Surrogate-model predictions

The K_Al-Lu_Al complex in θ-Al2O3 was studied in estimated HSE06, where its charge-neutral pair binding energy equals 0.44 eV. Cl migration by the vacancy mechanism in Mo (Im-3m) (bcc, on Mo's site, paired with a vacancy of Mo) was studied in surrogate r2SCAN, where its migration barrier equals 1.4 eV. Within ML-predicted HSE06, a complex of Sr on the Sn sublattice and Li at an interstitial site at nearest-neighbour separation in rutile SnO2 (P42/mnm) (remark: shallow levels aren't counted) is found to have a thermodynamic charge transition level (0/-1) from the valence band of 0.82 eV. Fe migration by the interstitial mechanism in GeO2 (P42/mnm) (rutile, charge 0) was studied in ML-estimated HSE06, where its migration barrier equals 0.37 eV. Mg substituting for Hf next to a Ni atom at an interstitial site in polar orthorhombic HfO2 was studied in estimated HSE06 (remark: shallow levels aren't counted), where its ε(+2/+1) measured down from the conduction band edge equals 4.82 eV. Diffusing As interstitials, q = +3 in Y3Al5O12 (garnet) was studied in ML-predicted r2SCAN, where its migration energy equals 1.24 eV. As replacing a Ga atom paired with a Ga vacancy in zinc-blende GaAs was studied in ML-estimated HSE06, where its fixed-charge binding energy for As_Ga(+1) + v_Ga(-3) → As_Ga–v_Ga(-2) equals 0.97 eV. Sb on Si's site next to interstitial F in zinc-blende SiGe (F-43m) (an ordered alloy) was studied in surrogate HSE06, where its reaction energy gain for Sb_Si(+1) + F_i(+1) → Sb_Si–F_i(+2) equals -0.32 eV. Mg-site Ni with an adjacent Mg vacancy [0] in MgO (rock-salt) was studied in estimated r2SCAN, where its long-range migration barrier equals 2.57 eV. An empty W lattice site directly beside substitutional Lu on the W site in bulk 2H-WS2 was studied in surrogate HSE06, where its binding energy (positive if they attract) (Lu_W(-1) + v_W(-2) → Lu_W–v_W(-3)) equals 0.19 eV. B on the N site next to a Sr atom occupying a B site in bulk hexagonal BN was studied in ML-HSE06, where its complex binding energy for total charge -1 equals 1.32 eV. Within ML-estimated HSE06, vacancy-mediated C_Si (V_Si partner) carrying total charge -2 in Si (Fd-3m) (diamond-cubic) is found to have a long-range migration barrier of 2.62 eV. Within ML-predicted HSE06, a Li interstitial next to a Li atom at an interstitial site in germanium is found to have a binding energy (positive if they attract) (Li_i(+1) + Li_i(+1) → Li_i–Li_i(+2)) of -0.24 eV. Within ML-estimated HSE06, Bi on the C sublattice with substitutional Cl on the C site as its nearest neighbour in 4H-SiC (remark: shallow levels aren't counted) is found to have a transition level above valence band (0/-1) of 2.77 eV. Within ML-HSE06, a single As atom replacing Zn in the first coordination shell of the F_i defect in zinc-blende ZnTe is found to have a binding energy (attraction positive) for As_Zn(0) + F_i(-1) → As_Zn–F_i(-1) of 0.19 eV. Interstitially diffusing Se [0] in wurtzite AlN was studied in ML-r2SCAN, where its rate-limiting migration barrier equals 1.3 eV. Within ML-HSE06, a complex of arsenic in place of one nitrogen atom and an Y_Ga substitution in wurtzite GaN (remark: shallow levels aren't counted) is found to have a +1/0 charge-state transition energy above the VBM of 0.62 eV. Within ML-estimated HSE06, the As_Zr-Hf_Si complex in ZrSiO4 (I41/amd) is found to have an energy released by the reaction As_Zr(-1) + Hf_Si(0) → As_Zr–Hf_Si(-1) of 0.55 eV. The nearest-neighbour pair of a single C atom replacing O and substitutional W on the La site in hexagonal La2O3 was studied in ML-estimated HSE06 (remark: shallow levels aren't counted), where its location of ε(-3/-4) above the valence band edge equals 5.27 eV. Within ML-estimated HSE06, Mn on Mo's site next to Nb on Mo's site in 2H-MoS2 (remark: shallow levels aren't counted) is found to have a charge transition level (0/-1) below the conduction band minimum of 0.65 eV. La on Zr's site next to interstitial Mn in monoclinic ZrO2 was studied in ML-HSE06, where its complex binding energy with E_F at mid-gap equals 0.68 eV. Within ML-predicted HSE06, the 1NN complex of a single Mg atom replacing Si with a vacancy left by a missing Si atom in alpha-quartz SiO2 is found to have a defect-pair binding energy for Mg_Si(-2) + v_Si(0) → Mg_Si–v_Si(-2) of 2.12 eV. Cr(i), q = 0 in orthorhombic Si2N2O was studied in ML-r2SCAN, where its kinetic barrier to long-range diffusion equals 0.45 eV. Carbon hopping via vacancies in Ti (P63/mmc) (hcp, on Ti's site, paired with a vacancy of Ti) was studied in ML-predicted r2SCAN, where its diffusion barrier equals 1.51 eV.